ML estimates (not simulated directly):

[ML-r²SCAN+U] ScInCo4O12 (No. 160): heat of formation = -1.33 eV atom⁻¹